Estimates, from a fitted model

Columns: ML-estimated Young's modulus [GPa]; ML-estimated enthalpy of formation [eV/atom]; ML-estimated Debye temperature [kelvin]; ML-estimated thermal conductivity [W/(m K)]; ML-estimated average atomic volume [Å³ per atom]
RhSi2: 135 -0.50 390 42.1 14.69
P212121 SrH2O2: 51 -2.01 350 6.1 11.79
ZnCd2GeS5: 57 -0.72 260 1.50 22.4
Cr0.08Fe0.92Co: 223 -0.12 480 99 11.65
NdMn5.03Fe0.97Ge6: 202 -0.32 440 3.14 15.05
Ga4AlOF20: 67 -2.58 380 3.21 12.07
HfC0.8526O0.0174: 414 -1.11 520 32.1 13.07
Ta9VO25: 185 -2.99 410 2.69 13.15